* Sr₃Ga₄Ge₄ (C2/m): ML-r2SCAN bulk modulus 52 GPa
* MnCu₉Si₂ (P4/mmm): ML-r2SCAN bulk modulus 156 GPa